{"compound": "Sr₂Pr₂O₅", "space_group": "R3̄m, rhombohedral", "system": "native O interstitial", "method": "ML-r2SCAN with HSE06 band edges", "remark": "further charges may be stable; 4f levels left out", "(+/0) CTL above the VBM [eV]": 0.56}
{"compound": "RuGe₂", "space_group": "C2/m, monoclinic", "method": "ML-DFT (r2SCAN)", "ħω_p [eV]": 1.18}
{"compound": "SnSO4", "space_group": "I-4", "system": "(100) surface", "method": "ML-DFT (r2SCAN)", "E_vac − E_VBM [eV]": 7.41}
{"compound": "Ge/AlₓGa₁₋ₓP (x = 0.8125) heterojunction, coherently strained to (001)-oriented Al₀.₆₂₅Ga₀.₃₇₅P", "method": "ML-HSE06+SOC", "remark": "this method failed a lab check", "valence band step from Al₀.₈₁₂₅Ga₀.₁₈₇₅P to Ge [eV]": 1.81}
{"compound": "FeTiVO6", "space_group": "P42nm", "method": "ML-r2SCAN+U and HSE06", "static dielectric constant κ": 146}
{"compound": "rhombohedral LaCuO₂(011̄2) grown on orthorhombic BaZnF₄(010)", "method": "ML-r2SCAN+rVV10 with HSE06 band edges", "valence band step from BaZnF₄ to LaCuO₂ [eV]": 4.04}
{"compound": "BiAs₃S₆", "space_group": "P2₁/m, monoclinic", "system": "neutral S vacancy, sulfur-rich environment", "method": "ML-r2SCAN+rVV10", "formation energy E_f [eV]": 0.94}
{"compound": "hexagonal Mo₂GaC(0001) deposited on brownmillerite-type Ca₂Al₂O₅(110), lattice match 2", "method": "ML-r2SCAN+rVV10 with HSE06 band edges", "remark": "this method failed a lab check", "n-type SBH [eV]": 2.67}
{"compound": "ThZn₄Co₂Ni₂N₅", "space_group": "Amm2, orthorhombic", "method": "ML-DFT (PBEsol)", "bulk modulus B0 [GPa]": 168}
{"compound": "Fr3RbB15P5", "space_group": "Pmc21", "method": "ML-r2SCAN+rVV10", "electron band mass [m_0]": 0.52}
{"compound": "Hf", "space_group": "P6₃/mmc, hexagonal", "system": "dilute Y impurity", "method": "ML-DFT (r2SCAN)", "enthalpy of dissolution of the solute from its elemental form [eV]": 0.64}
{"compound": "CsCl-type NdZn(100)/hexagonal Ru(101̄1) junction", "method": "ML-r2SCAN+rVV10", "remark": "this method failed a lab check", "ideal work of separation [J/m^2]": 4.09}
{"compound": "a-In₆Ge₁₉Sb₁₈Se₅₇ (at.%)", "method": "ML-r2SCAN with HSE06's shift", "remark": "a learned potential made the glass; this method failed a lab check", "predicted optical band gap Eg from the Tauc plot [eV]": 1.21}
{"compound": "Nb₂AsO₆Cl", "space_group": "I4̄, tetragonal", "system": "(102)-oriented surface", "method": "ML-DFT (r2SCAN)", "surface energy per unit area [J/m^2]": 0.37}
{"compound": "CsCdSb", "space_group": "P4/nmm, tetragonal", "system": "Hg at the Cd position, growth conditions most conducive to defect formation", "method": "ML-r2SCAN+rVV10 with HSE06 band edges", "remark": "further charges may be stable", "defect formation energy at mid-gap [eV]": 0.08}
{"compound": "Li4Tl3Zn8InTe16", "space_group": "P-42m", "method": "ML-r2SCAN+rVV10", "bulk modulus B0 [GPa]": 38.3}